Machine-learning estimates, not calculations

1. I4/mcm Ta2B(001) on Pm-3m ScF3(100): ML-estimated r2SCAN+rVV10 (remark: this method failed a lab check: work of separation) work of separation (WoS) 1.03 J m⁻²
2. rhombohedral Zn₂SiO₄(11-20)/cubic Bi₄Si₃O₁₂(110): ML-estimated r2SCAN+rVV10 work of separation (WoS) 1.24 J m⁻²
3. cubic ScAs(100)/rhombohedral Ti₅Al₂C₃(0001): ML-estimated r2SCAN+rVV10 work of separation (WoS) 3.16 J m⁻²
4. R-3m CdCN2(01-12) on I41/a CaMoO4(001): ML-estimated r2SCAN+rVV10 work of separation (WoS) 0.57 J m⁻²
5. P-3m1 Co2AlSi2(0001) on F-43m AlP(111)A: ML-estimated r2SCAN+rVV10 (remark: this method failed a lab check: work of separation) work of separation (WoS) 1.9 J m⁻²
6. hexagonal ThIr₅(10-10)/cubic TiC(100): ML-estimated r2SCAN+rVV10 work of separation (WoS) 3.17 J m⁻²
7. orthorhombic GeAsSe(001)/orthorhombic OsP₂(010): ML-estimated r2SCAN+rVV10 work of separation (WoS) 0.44 J m⁻²
8. rhombohedral TlBiS₂(0001)/orthorhombic Sr₂PdO₃(001): ML-estimated r2SCAN+rVV10 work of separation (WoS) 0.31 J m⁻²